Machine-learning estimates, not calculations

zinc-blende ZnTe, 0 state of Ti_Zn with a neighbouring V_Zn; ML-r2SCAN; diffusion barrier 1.52 eV